Zr3Ga/ZrO2 gate stack
functional: ML-r²SCAN
remark: a learned potential made the glass
work of separation with slabs frozen at the interface geometry: 3.79 J m⁻²

Cs8RaTi2O9 (P1)
functional: ML-r²SCAN
shear modulus of elasticity: 8.3 GPa

K3Sr3AlP4 (P63mc)
functional: ML-HSE06
estimated band gap: 1.66 eV

Cd3ZnSe4 (Cmmm), (021) surface
functional: ML-r²SCAN
ionization energy: 5.51 eV

Ba2Ga8B (Immm)
functional: ML-r²SCAN
K_0: 51.4 GPa

La3Sc2Al3In2O15 (P63mc), temperature: 300
functional: ML-r²SCAN
r2SCAN-BTE orientationally averaged lattice thermal conductivity at 300 K in the isotopically pure limit: 3.10 W/(m K)

strontium dibromide (SrBr2) (P-3m1)
functional: ML-r2SCAN+rVV10
remark: without LO-TO splitting
ω_max(Γ): 165 cm⁻¹

Sr5Al2F16 (Ccce), Cl replacing F, in the growth that favours it most
functional: ML-r2SCAN with HSE06 band edges
remark: further charges may be stable
E_form (E_F at midgap): 0.79 eV

Sc3Hf/HfO2 gate stack
functional: ML-r²SCAN
remark: a learned potential made the glass
work of separation with slabs frozen at the interface geometry: 4.22 J m⁻²

La5Si3 on Ga2AsP(110)
functional: ML-r2SCAN with HSE06 band edges
remark: this method failed a lab check
φ_Bn: 1.01 eV

Hg0.3125Cd0.125Mg0.5625S0.4375Se0.5625/In0.6875Al0.3125As0.1875Sb0.8125 on InP(001)
functional: ML-HSE06 with spin–orbit coupling
remark: this method failed a lab check
conduction-band edge of In0.6875Al0.3125As0.1875Sb0.8125 above that of Hg0.3125Cd0.125Mg0.5625S0.4375Se0.5625: 0.48 eV

Al4Cu4Ag5Mo5 (Cmcm), (101)-oriented surface
functional: ML-r²SCAN
vacuum work function: 4.48 eV

amorphous Sn50Ga50 oxide
functional: ML-r2SCAN+rVV10
remark: a learned potential made the glass
volumetric mass density: 6.07 g/cm^3

Al8Ga5Te87 glass
functional: ML-r2SCAN+D3
remark: a learned potential made the glass
energy of formation (E_form): -0.01 eV atom⁻¹

baria (BaO) (Fm-3m), K replacing Ba
functional: ML-HSE06
remark: further charges may be stable
(0/-) level relative to the valence band maximum: 0.14 eV

TaNb2O6 (P21/c)
functional: ML-r²SCAN
K_0: 214 GPa